Machine-learning estimates, not calculations

* monoclinic HfO2, Sn_Hf-Ni_i complex: ML-estimated HSE06 equilibrium binding energy at mid-gap 0.2 eV